Estimates from a network trained on simulations for possibly hypothetical materials.

glassy (SiO₂)₀.₆₄₂(ZrO₂)₀.₂₈₉(B₂O₃)₀.₀₃₇(Al₂O₃)₀.₀₃₂; ML-r²SCAN+rVV10 (remark: a learned potential made the glass); density (d) 3.0 g/cm^3
GaS(0001)/ZnAl₂O₄(100) heterostructure; ML-r²SCAN+rVV10 with HSE06 band edges; valence band offset ΔE_v (positive if lower in ZnAl₂O₄) 2.7 eV
glassy (MgO)₀.₇₈₂(Ta₂O₅)₀.₁₄₉(HfO₂)₀.₀₆₉; ML-r²SCAN+rVV10 (remark: a learned potential made the glass); elastic modulus (E) 124 GPa
glassy (Al₂O₃)₀.₆₇(Nb₂O₅)₀.₃₃; ML-DFT-r2SCAN (remark: a learned potential made the glass); ε(0) 13
BaSrAgZn (F-43m), (110) surface; ML-DFT-r2SCAN; surface energy 0.5 J m-2
NiAl(110)/TiO2-terminated BaTiO₃(001) interface; ML-r²SCAN+rVV10 (remark: this method failed a lab check); interface separation energy 1.5 J m-2
monoclinic Cs₆KH₇ (C2, #5); ML-r²SCAN+rVV10; hole effective mass m_h* 1.3 mₑ
monoclinic Mg₂LaTaO₆ (Pc, #7); ML-DFT-r2SCAN; static dielectric constant 25
SrCa2MoN4 (Pbca); ML-DFT-r2SCAN; high-frequency dielectric constant ε_∞ (r2SCAN) 5.1
glassy Ga₁₁Si₁₃Se₅₄S₂₂; ML-r²SCAN+D3 (remark: a learned potential made the glass); formation energy -0.3 eV atom⁻¹
Sn3N4 (I-43d); ML-DFT-r2SCAN; static dielectric constant 15
rhombohedral NaCu₃O₂ (R-3m, #166), at 300 kelvin; ML-DFT-r2SCAN; lattice thermal conductivity κ_l in the absence of isotopic disorder 3 W/(m K)
CoSi₂(111)/monolayer GeS contact; ML-r²SCAN+rVV10 with HSE06 band edges (remark: this method failed a lab check); n-type Schottky barrier 1.3 eV
orthorhombic Ca₂HfO₄ (Pbam, #55); ML-DFT-r2SCAN; high-frequency dielectric constant ε_∞ (r2SCAN) 3.7
monoclinic Fe₃CoAg₈Pd₄F₂₄ (P2₁/m, #11); ML-DFT-HSE06; predicted bandgap energy 1.5 eV
PtSn(10-10) contact to ThS₂(011), fit 2; ML-r²SCAN+rVV10 with HSE06 band edges (remark: this method failed a lab check); n-type Schottky barrier 0.1 eV